Estimated by a model fitted to DFT

rutile SnO2, nearest-neighbor pair of a Si atom occupying a Sn site and In substituting for Sn | ML-estimated HSE06 | binding energy (attraction positive) for In_Sn(0) + Si_Sn(0) → In_Sn–Si_Sn(0) 0.72 eV
α-quartz SiO2, nearest-neighbor pair of Si replacing an O atom and Ca substituting for Si | ML-predicted HSE06 | binding energy (positive if they attract) (Ca_Si(-2) + Si_O(-2) → Ca_Si–Si_O(-4)) -1.35 eV
β-Ga2O3, complex of a C atom occupying a Ga site and Ti replacing a Ga atom | surrogate HSE06 | charge-conserving binding energy for C_Ga(+2) + Ti_Ga(+1) → C_Ga–Ti_Ga(+3) -0.26 eV
monoclinic HfO2 [P21/c], In on Hf's site next to Y on Hf's site | ML-HSE06 (remark: shallow levels aren't counted) | thermodynamic charge transition level (+1/0) from the valence band 0.28 eV
β-Si3N4, complex of Sn substituting for Si and Sn at a Si site | ML-estimated HSE06 | binding energy of the pair in charge state 0 -0.18 eV
Si-I, Pd_Si substitutional defect as a nearest neighbour of Pt on the Si sublattice | ML-estimated HSE06 | fixed-charge binding energy for Pd_Si(+1) + Pt_Si(+1) → Pd_Si–Pt_Si(+2) 0.8 eV
α-Al2O3, +1 state of Bi on interstitial sites | estimated r2SCAN | rate-limiting migration barrier 1.96 eV
zinc-blende ZnSe [F-43m], complex of the F-on-Se substitution and an extra Be atom between lattice sites at nearest-neighbour separation | ML-predicted HSE06 | equilibrium binding energy at mid-gap -0.22 eV
α-SnO [P4/nmm], single Mo atom replacing Sn next to substitutional Si on the Sn site | ML-predicted HSE06 | neutral complex dissociation energy -0.01 eV
zinc-blende GaP [F-43m], complex of Li occupying one Ga site and Li at an interstitial site at nearest-neighbour separation | surrogate HSE06 (remark: shallow levels aren't counted) | transition level above valence band (0/-1) 0.14 eV
ZnTe [F-43m], K_Zn-Ta_Zn pair | surrogate HSE06 | stabilization energy of the pair in K_Zn(-1) + Ta_Zn(+1) → K_Zn–Ta_Zn(0) 0.39 eV
hafnon, HfSiO4, La_Hf-Se_O pair | estimated HSE06 | binding energy at E_F = the valence band's top 1.33 eV
4H-SiC, extra Ni atom between lattice sites paired with the Be_Si substitutional defect at nearest-neighbour distance | ML-estimated HSE06 | binding energy (positive if they attract) (Be_Si(-1) + Ni_i(0) → Be_Si–Ni_i(-1)) 2.06 eV
2H-MoS2 [P63/mmc], Ta atom occupying a Mo site beside a Ga atom occupying a Mo site | ML-HSE06 | fixed-charge binding energy for Ga_Mo(0) + Ta_Mo(-1) + h⁺ → Ga_Mo–Ta_Mo(0) 0.21 eV
monoclinic ZrO2 [P21/c], Na at a site normally held by Zr in the first coordination shell of interstitial Co | ML-estimated HSE06 (remark: shallow levels aren't counted) | +2/0 level, VBM-referenced 1.02 eV
Al [Fm-3m], Cd_Al–V_Al pair, fcc | surrogate r2SCAN | activation energy for migration 0.78 eV
bixbyite In2O3, extra Li atom between lattice sites adjacent to one As atom in place of a host O atom | surrogate HSE06 | neutral complex dissociation energy 1.28 eV
rutile GeO2, F_i-Mn_i pair | estimated HSE06 | binding energy of the complex formed via F_i(-1) + Mn_i(+2) → F_i–Mn_i(+1) 1.34 eV
C [Fd-3m], Ni on C's site next to a vacancy of C | ML-estimated HSE06 (remark: shallow levels aren't counted) | ε(-2/-3) − E_V 4.91 eV
wurtzite GaN, P on N's site next to Y on Ga's site | ML-estimated HSE06 (remark: shallow levels aren't counted) | transition level above valence band (+5/+4) 0.04 eV
rutile TiO2, Be on Ti's site next to P on Ti's site | estimated HSE06 | fixed-charge binding energy for Be_Ti(-2) + P_Ti(-1) → Be_Ti–P_Ti(-3) 0.2 eV
Hf0.5Zr0.5O2 in hafnia's polar orthorhombic form, with Hf and Zr in alternate (001) planes, extra Cu atom between lattice sites in the first coordination shell of the N_O substitutional defect | ML-predicted HSE06 | E_B (neutral) 3.8 eV
germanium, first-neighbour pair formed by an extra Li atom between lattice sites and the N_Ge substitutional defect | ML-estimated HSE06 | binding energy for all-neutral constituents 1.35 eV
cubic BN, C_N substitutional defect as a nearest neighbour of Fe at an interstitial site | ML-predicted HSE06 | binding energy (positive if they attract) (between neutral defects) 4.7 eV